Neural-network predictions for real and hypothetical materials (not first-principles results)

We ran ML-r2SCAN+rVV10 with HSE06 band edges on Pbam Y4C5(100) on Fm-3m PbSe(110) (remark: this method failed a lab check) and found that its Schottky barrier height for electrons is -0.32 eV.
We ran ML-r2SCAN with HSE06 band edges on TiRu on CdZnTe2(001) (remark: this method failed a lab check) and found that its Schottky barrier height for electrons is 0.81 eV.
When the (100) facet of Ru2Sn3 (space group I-42m) is calculated with ML-PBEsol, the WF is 4.44 eV.
We ran ML-r2SCAN+rVV10 with HSE06 band edges on a tetragonal Ba4Sb2O (001)/cubic GaAs (110) junction and found that its valence band offset E_v(Ba4Sb2O) − E_v(GaAs) is 0.57 eV.
We ran ML-r2SCAN+rVV10 on the Sr-terminated SrMoO3 (001)/Rh (111) interface (remark: this method failed a lab check) and found that its reversible work per unit area to separate the interface into two free surfaces is 1.61 J/m².
We ran ML-r2SCAN+rVV10 on Li2Ho2Zn15 (space group P2/m) and found that its modulus of rigidity is 53 GPa.
When the (111) surface of MnCrSn (space group F-43m) is calculated with ML-r2SCAN, the surface energy per unit area is 1.21 J/m².
When a Sr vacancy in SrCa3Ag8As4S14 (space group I4_1/amd) is calculated with ML-HSE06 (remark: further charges may be stable), the transition level ε(0/-1) measured from the VBM is 0.09 eV.
When SnTiI6 (space group P4_2mc) is calculated with ML-r2SCAN+rVV10, the heat of formation is -0.69 eV/atom.
We ran ML-r2SCAN on the ZrO2/largely disordered HfLa interface (remark: a learned potential made the glass; this method failed a lab check) and found that its eWF is 3.51 eV.
When the (0001) facet of CsFe2SbO6 (space group R-3) is calculated with ML-r2SCAN, the ionization energy is 3.54 eV.
We ran ML-r2SCAN on amorphous Zr59Ir36Ti5 (remark: a learned potential made the glass) and found that its ΔE_form is -0.65 eV/atom.
We ran ML-r2SCAN+U on Na4Ta3NbMo4O24 (space group I4_1md) and found that its electron band mass is 1.07 m₀.
When Ca3PtTi3Ge2 (space group P-62m) is calculated with ML-HSE06, the predicted band gap is 0.00 eV.
When GeSbF6 (space group Fm-3m) is calculated with ML-r2SCAN, the plasma energy ħω_p is 2.84 eV.
We ran ML-r2SCAN on Ca2AgLaSe4 (space group P2/m) and found that its electron band mass is 0.53 m₀.